Output of a DFT surrogate for materials that may not exist

[ML-r²SCAN] HfH2Se (space group R-3m, No. 166): electronic permittivity by r2SCAN = 14
[ML-r²SCAN] ScGaCu3PO7 (space group Cm, No. 8): shear modulus = 40 GPa
[ML-r²SCAN] Er6Ni36Sb7As14 (space group Cmmm): energy of formation = -0.5 eV/atom
[ML-r²SCAN] InAg3SnPt11 (space group F-43m, No. 216): plasma frequency = 4.1 eV
[ML-r2SCAN+U+rVV10] CaMo3H20 (space group P-1, No. 2): bulk modulus = 27 GPa
[ML-HSE06] amorphous Te0.62Sb0.38 (remark: a learned potential made the glass): estimated gap without tail states = 1.2 eV
[ML-r2SCAN with hybrid band edges] amorphous Si0.8Al0.2O0.76N0.76–InP interface (remark: a learned potential made the glass; this method failed a lab check): electron barrier = 3.4 eV
[ML-r²SCAN] Li3Sc2Mn3CO9 (space group Cm): energy of formation = -2.5 eV/atom
[ML-r2SCAN+rVV10 with HSE06 band edges] MnGa2GeSeS5 (space group Fdd2, No. 43), vacant Ga site, in the growth regime where the defect forms most readily (remark: further charges may be stable): formation energy with Fermi level in mid gap = 1.9 eV
[ML-r2SCAN with HSE06 band edges] Cs2Ac2Ti2CdO9 (space group I-4), Cd on Ti's site (remark: further charges may be stable): transition level above valence band (0/-1) = 1.4 eV
[ML-r2SCAN with HSE06's shift] amorphous B0.47Ba0.29Y0.24O1.35 (remark: a learned potential made the glass; this method failed a lab check): estimated Tauc gap = 5.9 eV
[ML-HSE06] Cr2O(LuO3) (space group P21/c), (010) surface, from the bulk band edges: ionization energy = 5.4 eV
[ML-r2SCAN+rVV10] Sn3Ni4P4 (space group Immm, No. 71): shear modulus = 46 GPa
[ML-r2SCAN+rVV10] amorphous Ni79Pb16Ba5 oxide (remark: a learned potential made the glass): density = 6.5 g/cm³
[ML-r²SCAN] Al7O2F17 (space group Cc): mean electron mass = 0.6 m_e
[an ML model of a dielectric-dependent hybrid + SOC] interface of β-Al1.25Ga0.75O3 with β-Al1.5Ga0.5O3 on β-Lu0.25Sc1.75O3(010) (remark: this method failed a lab check): electron barrier from the first layer into the second = 0.2 eV
[ML-r2SCAN+rVV10] film of Tl (0001) on NbO (110) (remark: this method failed a lab check): work of separation = 1.7 J/m²
[ML-HSE06 + SOC] interface of Al0.625Ga0.375As0.875Sb0.125 with Ge on GaAs(001) (remark: this method failed a lab check): hole barrier from the first layer into the second = -0.7 eV
[ML-r²SCAN] AgOsGe (space group P-62m): phonon-limited resistivity at 300 K = 40 μΩ cm
[ML-r²SCAN] CaCr6Sn (space group Cmcm, No. 63): estimated band gap = 0.0 eV
[ML-r2SCAN+rVV10] Gd2Ti2O7 (110) covered by CaB2O4 (001) (remark: this method failed a lab check): work of separation = 0.8 J/m²
[ML-r2SCAN+U] Fr3CsW2Cl4F8 (space group P-1, No. 2): estimated band gap = 2.4 eV
[ML-r2SCAN+rVV10] ordered Mg1.5Zn0.5BrN (space group P4/m, No. 83): bulk modulus = 62 GPa
[ML-r²SCAN] In2P3 (space group P4/nmm), (210) surface: surface energy = 0.4 J/m2
[ML-r²SCAN] Mn3AgAu2F18 (space group Pbcn, No. 60): static permittivity = 6.0
[ML-r2SCAN with HSE06 band edges] film of V3Ir on H-terminated diamond (110) (remark: this method failed a lab check): electron barrier = 4.7 eV
[ML-r²SCAN] amorphous strontium germanium oxynitride (Sr0.53Ge0.47O1.22N0.166) (remark: a learned potential made the glass): formation energy = -2.5 eV/atom
[ML-r²SCAN] Cr (space group Im-3m), dilute Si solute: heat of solution from its element = -0.5 eV
[ML-HSE06] Pt2SnS6 (space group C2/m, No. 12), Cl replacing S (remark: further charges may be stable): transition level above valence band (+1/0) = 1.3 eV
[ML-HSE06 + SOC] interface of In0.25Ga0.75As with Zn0.875Mg0.125S0.6875Te0.3125 on InP(001) (remark: this method failed a lab check): hole barrier from the first layer into the second = 0.6 eV
[ML-HSEsol] SrMg2BaO4 (space group P21/m): energy of formation = -2.7 eV/atom
[ML-r²SCAN] Zn3Ga2Se6 (space group C2/m, No. 12), temperature: 300: mean lattice thermal conductivity with one isotope of each element at 300 K by the Boltzmann equation in r2SCAN = 4 W/(m K)